Machine-learning estimates, not calculations

formula & theory & remark & work of separation [J m-2] \\
\hline
NiAs(10-10) covered by Pt$_{6}$Si$_{5}$(001) & estimated r²SCAN+rVV10 & - & 1.88 \\
TaN(10-10) [P-62m] covered by NdZn(110) & estimated r²SCAN+rVV10 & - & 3.37 \\
P6/mmm HfB2(11-20) on Pmmn TaNi3(010) & estimated r²SCAN+rVV10 & - & 5.17 \\
Cs$_{2}$S(001) covered by CuAu(101) & estimated r²SCAN+rVV10 & this method failed a lab check: work of separation & 0.7 \\